Approximate values from a learned model for real and hypothetical materials (not calculations)

We ran ML-r²SCAN on tetragonal Ga2 Y2 Zn1 (space group P4/mbm) (remark: probably metallic, and in good metals electrons carry most of the heat) and found that its κ_ph,min is 0.762 W m⁻¹ K⁻¹.
When orthorhombic Ca6 In5 Zn1 (space group Cmmm) is calculated with ML-r²SCAN (remark: probably metallic, and in good metals electrons carry most of the heat), the κ_ph,min is 0.517 W m⁻¹ K⁻¹.